# Neural-network predictions for possibly hypothetical materials

MnGe2F6 (space group C2/c) by ML-r2SCAN+U+rVV10 => hole effective mass 5 m_e
MgZn4InAlO8 (space group P21/c) by ML-r²SCAN => hole effective mass 2.5 m_e